# Surrogate-model predictions

ML-r2SCAN with HSE06 band edges run on Ni2In3/3C-SiC(001) interface (remark: this method failed a lab check) finished: Schottky barrier height for electrons = 0.68 eV
ML-r2SCAN with HSE06 band edges run on MoN/β-Ga2O3(100) interface (remark: this method failed a lab check) finished: Schottky barrier height for electrons = 0.48 eV
ML-r2SCAN with HSE06 band edges run on Ti3Pt5/GaN(0001) interface (remark: this method failed a lab check) finished: Schottky barrier height for electrons = 0.70 eV
ML-r2SCAN with HSE06 band edges run on Mg2Er/ZnTe(001) interface (remark: this method failed a lab check; 4f levels left out) finished: Schottky barrier height for electrons = 0.81 eV
ML-r2SCAN with HSE06 band edges run on Pd3Sn/α-Ga2O3(0001) interface (remark: this method failed a lab check) finished: Schottky barrier height for electrons = 1.71 eV
ML-r2SCAN with HSE06 band edges run on Mo3Ge/Ge(001) interface (remark: this method failed a lab check) finished: Schottky barrier height for electrons = 0.61 eV
ML-r2SCAN with HSE06 band edges run on ZrIr2/InGaP2(001) interface (remark: this method failed a lab check) finished: Schottky barrier height for electrons = 0.63 eV
ML-r2SCAN with HSE06 band edges run on TiRh3/Cd2SeTe(001) interface (remark: this method failed a lab check) finished: Schottky barrier height for electrons = 0.14 eV
ML-r2SCAN with HSE06 band edges run on Ta2Co/In2AsP(001) interface (remark: this method failed a lab check) finished: Schottky barrier height for electrons = 0.05 eV
ML-r2SCAN with HSE06 band edges run on ScNi2 on ZnSe(001) (remark: this method failed a lab check) finished: Schottky barrier height for electrons = 0.79 eV
ML-r2SCAN with HSE06 band edges run on TiIr/Si(111) interface (remark: this method failed a lab check) finished: Schottky barrier height for electrons = 0.40 eV
ML-r2SCAN with HSE06 band edges run on W/GaN(0001) interface (remark: this method failed a lab check) finished: Schottky barrier height for electrons = 0.72 eV
ML-r2SCAN with HSE06 band edges run on ScGa2/CdS(0001) interface (remark: this method failed a lab check) finished: Schottky barrier height for electrons = -0.36 eV
ML-r2SCAN with HSE06 band edges run on Pt3Pb on β-Ga2O3(010) (remark: this method failed a lab check) finished: Schottky barrier height for electrons = 1.17 eV
ML-r2SCAN with HSE06 band edges run on ZrVSi/N-terminated diamond(001) interface (remark: this method failed a lab check) finished: Schottky barrier height for electrons = 3.43 eV
ML-r2SCAN with HSE06 band edges run on ScRu/ZnO(000-1) interface (remark: this method failed a lab check) finished: Schottky barrier height for electrons = -0.09 eV
ML-r2SCAN with HSE06 band edges run on Pd2Ga on Si(001), with segregated Ag (remark: this method failed a lab check) finished: Schottky barrier height for electrons = 0.61 eV
ML-r2SCAN with HSE06 band edges run on Nb2Se/BP(001) interface (remark: this method failed a lab check) finished: Schottky barrier height for electrons = 1.08 eV
ML-r2SCAN with HSE06 band edges run on TiIr3/AlN(0001) interface (remark: this method failed a lab check) finished: Schottky barrier height for electrons = 3.18 eV
ML-r2SCAN with HSE06 band edges run on RhBi2/Si(001) interface, with interfacial W (remark: this method failed a lab check) finished: Schottky barrier height for electrons = 0.61 eV
ML-r2SCAN with HSE06 band edges run on LaIr5 on β-Ga2O3(100) (remark: this method failed a lab check) finished: Schottky barrier height for electrons = 0.36 eV
ML-r2SCAN with HSE06 band edges run on NbCo2Ga/Si(001) interface (remark: this method failed a lab check) finished: Schottky barrier height for electrons = 0.44 eV
ML-r2SCAN with HSE06 band edges run on Hf3Rh5 on AlN(0001) (remark: this method failed a lab check) finished: Schottky barrier height for electrons = 2.80 eV
ML-r2SCAN with HSE06 band edges run on Cu3Se2 on AlN(10-10) (remark: this method failed a lab check) finished: Schottky barrier height for electrons = 3.12 eV
ML-r2SCAN with HSE06 band edges run on ErS/O-terminated diamond(111) interface (remark: this method failed a lab check; 4f levels left out) finished: Schottky barrier height for electrons = 4.13 eV
ML-r2SCAN with HSE06 band edges run on ErGa3/InGaAs2(001) interface (remark: this method failed a lab check; 4f levels left out) finished: Schottky barrier height for electrons = -0.31 eV
ML-r2SCAN with HSE06 band edges run on CoAl on SiGe(110) (remark: this method failed a lab check) finished: Schottky barrier height for electrons = 0.62 eV
ML-r2SCAN with HSE06 band edges run on YB12 on InP(001) (remark: this method failed a lab check) finished: Schottky barrier height for electrons = 0.17 eV
ML-r2SCAN with HSE06 band edges run on MoNi4/InGaAs2(001) interface (remark: this method failed a lab check) finished: Schottky barrier height for electrons = 0.00 eV
ML-r2SCAN with HSE06 band edges run on Ta2Ni on InAlAs2(001) (remark: this method failed a lab check) finished: Schottky barrier height for electrons = 0.66 eV
ML-r2SCAN with HSE06 band edges run on PdSn on Si(111), with segregated Cl (remark: this method failed a lab check) finished: Schottky barrier height for electrons = 0.58 eV
ML-r2SCAN with HSE06 band edges run on Pt2Si/3C-SiC(110) interface (remark: this method failed a lab check) finished: Schottky barrier height for electrons = 0.55 eV